Task: estimate the ML-r²SCAN result for Sc$_4$Ga$_3$B$_9$N$_{16}$ (P$\bar{4}$3m, No. 215) (at 300 K).
Answer: heat capacity at constant volume (C$_v$) 2.44 MJ/(m³ K)